At the ML-r²SCAN level, the (10-11) surface of Nb3Zr2Al3C (P63/mcm) shows a work function φ of 3.75 eV.

According to ML-r2SCAN, quasi-harmonic to first order, tetragonal Cu$_{2}$O$_{4}$Si (I4$_{1}$/amd) has an average linear CTE at 300 K (r2SCAN) of 7.5 10⁻⁶/K.

At the ML-HSE level, a (100)-oriented surface of orthorhombic BiO$_{4}$V (Pnna) (from the bulk band edges) shows a VBM depth below vacuum of 8.03 eV.

At the ML-r2SCAN+rVV10 with HSE06 band edges level, Im-3m Cs(110) on Pm-3m KMgF3(100) (remark: this method failed a lab check) shows an n-type Schottky barrier of 1.74 eV.

At the ML-r²SCAN level, monoclinic Ho$_{3}$Sn$_{2}$Te$_{6}$ (C2/m) shows a compression modulus of 35.9 GPa.

At the ML-r²SCAN level, a (0001)-oriented surface of rhombohedral LuNaSe$_{2}$ (R$\bar{3}$m) (from the bulk band edges) shows a VBM depth below vacuum of 3.02 eV.

According to ML-HSE, monoclinic BaEr$_{2}$O$_{10}$Si$_{3}$ (P2$_{1}$/m) (remark: 4f levels left out) has an estimated E$_{gap}$ of 6.71 eV.

At the ML-r2SCAN+rVV10 with HSE06 band edges level, Fm-3m Pb(111) on P21/c Ca3WO6(001) (remark: this method failed a lab check) shows an n-type Schottky barrier of 0.82 eV.

At the ML-r²SCAN level, Ag and La on each other's sites in AgLaO2 (Pna21) (charge: 0) shows a site-exchange energy for two neighboring atoms of 1.42 eV.

According to ML-HSE, GdMgScO4 (Pnma) has an ε(0) of 21.3.

According to ML-r2SCAN+rVV10 with HSE06 band edges, a Sn-on-In substitution ($\mathrm{Sn_{In}}$) in tetragonal AgIn$_{2}$PSe$_{2}$ (I$\bar{4}$m2) (in the growth that favours it most) (remark: further charges may be stable) has a formation energy (E$_{F}$ = E$_{g}$/2) of 0.33 eV.

According to ML-r2SCAN+rVV10, Ba2HgS5 (Pnma) (remark: without LO-TO splitting) has a highest Γ-point phonon frequency of 482 cm⁻¹.